compound & symmetry & theory & nc(589 nm) \\
\hline
As₂Cs₂InTl & Ibam & ML-r2SCAN+rVV10 shifted to the HSE06 gap & 3.68 \\
Cl₆PdTi & R3̄ & ML-r2SCAN shifted to the HSE06 gap & 2.50 \\